Machine-learning estimates

ML-r2SCAN+rVV10 with HSE06 band edges run on Li(111) contact on ilmenite-type CaSnO3(0001) (remark: this method failed a lab check) finished: n-type Schottky barrier = -0.14 eV